Estimates from a network trained on simulations for possibly hypothetical materials (not simulated directly):

When AuSn(10-10) (P6<sub>3</sub>/mmc) on top of NiSi<sub>2</sub>(111) (Fm-3m), lattice match 2 is calculated with ML-r2SCAN+rVV10 (remark: this method failed a lab check), the work of separation is 1.5 J/m².

We ran ML-r2SCAN with HSE06 band edges on Na on Ca's site in CaCN2 in R-3m (remark: further charges may be stable) and found that its trap level E<sub>t</sub> − E<sub>v</sub> (0/−) is 0.8 eV.

We ran ML-r2SCAN+rVV10 on a Ti(0001) coating on LiF(001) (remark: this method failed a lab check) and found that its work of separation is 0.5 J/m².

When Zr5PdTe3 in Fmmm is calculated with ML-r²SCAN, the ΔH<sub>f</sub> is -0.8 eV/atom.